compound; symmetry; functional; result
AlAu4Cu3; Pmma; ML-DFT-r2SCAN; reflectance at 450 nm 52.3 %
Li2SrP2; I4/mmm; ML-r2SCAN+rVV10; widest phononic band gap 43 1/cm